Rough figures, taken from calculations and perturbed at random

Compound & Space group & Case & Functional & Remark & Result \\
\hline
zinc-blende SeZn & F-43m & migration of the C interstitial, net charge 0, unpaired electrons: 2 & approximate DFT (r2SCAN) & If the spin changes on the way, to 0 unpaired electrons, the barrier in r2SCAN could be as low as 0.99 eV; If the spin changes on the way, to 0 unpaired electrons, the barrier in HSE06 could be as low as 0.88 eV; In r2SCAN, in the smaller cell, this record's own spin lies at only 0.86 eV at the highest saddle of the path with 0 unpaired electrons & 3D migration energy barrier E_m 1.21 eV \\
wurtzite GaN & P6_3mc & migration of the Ta interstitial, doubly positive, unpaired electrons: 1 & approximate DFT (r2SCAN) & - & migration energy for two-dimensional diffusion in the (0 0 1) plane 1.12 eV \\
θ-Al2O3 & C2/m & migration of the P interstitial, singly negative & approximate DFT (r2SCAN) & The lowest form's or the saddle's largest moves, in the smaller cell and then in HSE06, add up to over 0.8 Å, so HSE06's value is less sure & E_m along [0 1 0] 0.55 eV \\
bulk 2H-Se2W & P6_3/mmc & migration of the Cr interstitial, singly positive, unpaired electrons: 5 & approximate DFT (r2SCAN) & - & migration energy for two-dimensional diffusion in the (0 0 1) plane 0.92 eV \\